Task: estimate the ML-r2SCANh result for C11H16N4O [P-1] (remark: without LO-TO splitting).
Answer: highest phonon wavenumber at q = 0 (without LO–TO splitting) 3247 cm-1

Q: What does ML-r²SCAN give for the (100) surface of Co1 In6 Ni1 [Pmn21]?
A: The meta-GGA (r2SCAN) adsorption energy for *S is -1.26 eV.

Task: estimate the ML-r2SCAN+U result for As1 Mn2 O6 V1 [P21/c].
Answer: formation energy from the elements -2.02 eV per atom

Task: estimate the ML-r²SCAN result for the (001) surface of Ba1 Pd2 Ru2 [I4/mmm].
Answer: E_surf 0.72 J/m2

Task: estimate the ML-r2SCAN with hybrid band edges result for the 4H-SiC–a-LuTaO4 interface (remark: a learned potential made the glass; this method failed a lab check).
Answer: conduction band offset ΔEc (positive if lower in the semiconductor) 0.37 eV

Q: What does ML-r²SCAN give for the Si–Mg antisite pair in Ga1 Mg4 Si3 Sr2 [P-4m2] (charge: 0)?
A: The E_f (close antisite pair) is 0.74 eV.

Task: estimate the ML-r²SCAN result for Ca2 Hf1 Se4 [Pbcn] (remark: without LO-TO splitting).
Answer: highest phonon wavenumber at q = 0 (without LO–TO splitting) 260 cm-1

Q: What does ML-r²SCAN give for Ge2 N2 O1 [Cmc21] (T = 300 K)?
A: The κ_lat without phonon-isotope scattering is 47 W/(m·K).

Q: What does ML-r²SCAN give for Ca6 Cr5 Pt1 [Cmmm]?
A: The plasma frequency is 2.24 eV.

Task: estimate the ML-r²SCAN result for Mn3CoB4 [Pm].
Answer: shear modulus μ 177 GPa

Task: estimate the ML-r²SCAN result for the (0001) surface of K1 Mg2 S2 Se2 Y1 [P-3m1].
Answer: E_surf 0.55 J/m2

Task: estimate the ML-r²SCAN result for the (001) surface of B1 Li1 Si3 [Pnma].
Answer: E_surf 1.26 J/m2

Q: What does ML-HSE give for the (011) surface of K4Y2O5 [P21/c] (from the bulk band edges)?
A: The ionisation energy is 3.76 eV.

Task: estimate the ML-r²SCAN result for Na4MgO3 [Cc].
Answer: formation energy from the elements -1.70 eV per atom

Q: What does ML-r²SCAN give for the (001) surface of Nb1 Pd8 Zn2 [P2/m]?
A: The E_surf is 1.45 J/m2.

Task: estimate the ML-r²SCAN result for the (10-10) surface of SrIBr [P-3m1].
Answer: E_surf 0.17 J/m2

Q: What does ML-r²SCAN give for O4 P1 Ru1 [Imma]?
A: The bulk modulus K is 122 GPa.

Q: What does ML-r2SCAN with HSE06 band edges give for antisite nitrogen on the hydrogen sublattice (N(H)) in C11H15N3O7 [P-1] (at the chemical potential limit most favorable to the defect) (remark: further charges may be stable)?
A: The E_form (EF at midgap) is 0.65 eV.

Q: What does ML-r2SCAN+rVV10 give for the Sb–In antisite pair in In1 Sb1 Se1 Te2 [R3m] (charge: 0)?
A: The E_f (close antisite pair) is 0.07 eV.

Q: What does ML-RPBE give for the (321) surface of Ge2 Mn3 Ni6 [Im-3m]?
A: The sulfur adsorption energy calculated with the RPBE functional is -2.04 eV.

Q: What does ML-r²SCAN give for Al1 Pd2 Tl2 [P-3m1]?
A: The shear modulus μ is 24.3 GPa.

Task: estimate the ML-r²SCAN result for LaMg15 [P-6m2].
Answer: electrical resistivity at 300 K 23.4 μΩ cm

Task: estimate the ML-r2SCAN+U on a learned potential's paths result for Pb migration by the vacancy mechanism in Pb2FeTaO6 [P21/c] (charge: 2, path: the easiest).
Answer: Em 2.71 eV

Q: What does ML-r²SCAN give for In3 Ti6 Zn1 [P21/m]?
A: The formation energy from the elements is -0.22 eV per atom.